Output of a DFT surrogate for materials that may not exist:

ML-DFT-PBEsol predicts that a (112)-oriented surface of YZr12Sc4Nb2AgN17 (P4mm, #99) has an electron work function of 2.89 eV.
ML-r2SCAN+D3 gives amorphous Te$_{46}$As$_{36}$Ge$_{18}$ (remark: a learned potential made the glass) a formation energy per atom of 0.10 eV/atom.
ML-DFT-r2SCAN gives the (213) surface of CrMo4Si (P42/mmc) an electron work function of 4.25 eV.
ML-r2SCAN+rVV10 gives PtS(101) (P4$_2$/mmc) covered by Hf(10-10) (P6$_3$/mmc) (remark: this method failed a lab check) a work per unit area to separate the interface into two free surfaces of 4.14 J/m².
ML-r2SCAN+rVV10 with HSE06 band edges predicts that the YSi$_2$(001) (I4$_1$/amd)/PbTiO$_3$(110) (Pm-3m) interface (remark: this method failed a lab check) has a φ$_{Bn}$ of 0.19 eV.
ML-DFT-PBEsol predicts that MoRuPd (R-3m) has an estimated band gap of 0.00 eV.
ML-DFT-PBEsol gives MgNb$_2$Si$_2$ (P4/mbm) an elastic shear modulus of 102 GPa.
ML-r2SCAN+rVV10 with HSE06 band edges predicts that the TiN(100) (Fm-3m)/AlInN$_2$(100) (Pmc2$_1$) [wurtzite (11-20)] interface, lattice match 3 (remark: this method failed a lab check) has a φ$_{Bn}$ of 0.42 eV.
ML-r2SCAN+U predicts that Lu$_2$AlNbO$_6$ (P2$_1$/c) has an electron effective mass m* of 4.6 m₀.
ML-r2SCAN with HSE06 band edges gives the SrVO$_3$/6H-SiC(0001) metal-semiconductor junction (remark: this method failed a lab check) a φ$_{Bn}$ of 1.03 eV.
ML-DFT-r2SCAN gives Ba2SrHf2O7 (I4/mmm) an elastic shear modulus of 75 GPa.
ML-DFT-r2SCAN gives V$_2$CoRh$_3$ (010) (Cmmm) an electron work function of 4.51 eV.